ML estimates for known or invented materials:

triclinic Zr8ScZn3Ni4O24 (space group P1), neutral V_O center, O-rich chemical potentials by ML-r2SCAN => formation energy 4.92 eV
monoclinic NbTi2Mg7N9 (space group P2_1/m), neutral V_Mg center, Mg-rich chemical potentials by ML-r2SCAN => formation energy 4.37 eV
Ca2Rh2Sb (space group C2/c), neutral Ca vacancy, Ca-rich by ML-r2SCAN => formation energy 2.74 eV
trigonal Hf2UK6N6 (space group P-31m), neutral V_N center, N-rich chemical potentials by ML-r2SCAN => formation energy 3.50 eV
tetragonal Ni2EuSi2 (space group I4/mmm), neutral V_Ni center, Ni-rich chemical potentials by ML-r2SCAN => formation energy 1.63 eV
tetragonal Cr2Ga2Ba3As2O5 (space group I4/mmm), neutral V_As center, As-rich chemical potentials by ML-r2SCAN => formation energy 2.06 eV
pyrochlore Sc2Mn2O7, neutral V_Sc center, Sc-rich chemical potentials by ML-r2SCAN => formation energy 13.06 eV
hexagonal Pt2CeB (space group P6_222), neutral V_Ce center, Ce-rich chemical potentials by ML-r2SCAN => formation energy 3.60 eV
monoclinic ThTl2Se3 (space group C2/m), neutral V_Se center, Se-rich chemical potentials by ML-r2SCAN+rVV10 => formation energy 3.80 eV
orthorhombic elemental silicon (space group Cmcm), neutral V_Si center, Si-rich chemical potentials by ML-r2SCAN => formation energy 3.42 eV
K3AcTe3 (space group P213), neutral Te vacancy, Te-rich by ML-r2SCAN+rVV10 => formation energy 4.39 eV
Ti2Si3Ge4N12 (space group I212121), neutral N vacancy, N-rich by ML-r2SCAN => formation energy 2.65 eV
Ti8Mo2Ir (space group C2/m), neutral Ti vacancy, Ti-rich by ML-r2SCAN => formation energy 2.02 eV
monoclinic Co3NbBa3SO12 (space group Cc), neutral V_Nb center, Nb-rich chemical potentials by ML-r2SCAN => formation energy 11.30 eV
monoclinic VCuK2Se2S2 (space group C2/c), neutral Vac_S center, S-rich chemical potentials by ML-r2SCAN+rVV10 => formation energy 3.24 eV
tetragonal Sn2La2O5 (space group P-4m2), neutral V_Sn center, Sn-rich chemical potentials by ML-r2SCAN => formation energy 2.08 eV
orthorhombic Nb2Ag3Cs6SbTe8S4 (space group Fddd), neutral V_Ag center, Ag-rich chemical potentials by ML-r2SCAN+rVV10 => formation energy 1.19 eV
cubic Ga4Rh8Mg3Ca (space group Pm-3m), neutral V_Ga center, Ga-rich chemical potentials by ML-r2SCAN => formation energy 3.97 eV
hexagonal Ir3Sr5O12 (space group P-62m), neutral V_Sr center, Sr-rich chemical potentials by ML-r2SCAN => formation energy 6.51 eV
trigonal Ag2Ba4As2TeS (space group P-3m1), neutral V_Ag center, Ag-rich chemical potentials by ML-r2SCAN+rVV10 => formation energy 0.32 eV
tetragonal AgZn3Ti12EuSb3 (space group P4/nmm), neutral V_Eu center, Eu-rich chemical potentials by ML-r2SCAN => formation energy 2.81 eV
monoclinic germanium oxide (space group P2/m), neutral V_O center, O-rich chemical potentials by ML-r2SCAN => formation energy 4.53 eV
monoclinic barium gadolinium tantalum oxide (space group C2/m), neutral V_Gd center, Gd-rich chemical potentials by ML-r2SCAN => formation energy 13.17 eV
Ti2NiPdGe2 (space group Pm), neutral Pd vacancy, Pd-rich by ML-r2SCAN => formation energy 2.76 eV